Estimated by a model fitted to DFT

Within ML-HSE, Cd on Al's site next to Y on Al's site in alpha-Al2O3 (R-3c) (remark: shallow levels aren't counted) is found to have a (0/+) donor level above the valence band of 0.59 eV. B on Si's site next to Ga on C's site in 3C-SiC (F-43m) was studied in estimated HSE (remark: shallow levels aren't counted), where its (+/2+) double donor level above the valence band equals 0.08 eV. C on Hf's site next to interstitial K in monoclinic HfO2 (P21/c) was studied in ML-estimated HSE (remark: shallow levels aren't counted), where its (2+/3+) triple donor level above the valence band equals 0.25 eV. Within ML-predicted HSE, Ga on Si's site next to interstitial vanadium (V, which isn't a vacancy) in diamond cubic Si (Fd-3m) (remark: shallow levels aren't counted) is found to have a (0/+) donor level above the valence band of 0.88 eV. In on Zr's site next to Zn on Zr's site in monoclinic ZrO2 (P21/c) was studied in ML-predicted HSE (remark: shallow levels aren't counted), where its (0/+) donor level above the valence band equals 0.44 eV.